# Values estimated by a neural network for real and hypothetical materials

Compound, Symmetry, Theory, Energy of the lowest plasmon mode [eV]
Mg2In2Ga3, C2/m, ML-r²SCAN, 12.5
Ca4ZrTi2Ga3Ir14, P4mm, ML-r²SCAN, 14.7
Mg3NiIr2In3, P-62m, ML-r²SCAN, 13.7
La2Ni3PdGa4, P-4m2, ML-r²SCAN, 13.2
ScNbCu2, Fddd, ML-r²SCAN, 14.6
LaMg2In4Al, R-3m, ML-r²SCAN, 11.9
Sb5Bi4F, I4, ML-r²SCAN+rVV10, 14.1
AgPd2Te6, R-3, ML-r²SCAN+rVV10, 17.2
Mo2Bi, Pmmn, ML-r²SCAN, 17.0
Y3CaRh, C2221, ML-r²SCAN+rVV10, 11.0
CaHfAg, P-62m, ML-r²SCAN, 11.1
Pd2SnAl2, R-3m, ML-r²SCAN, 16.2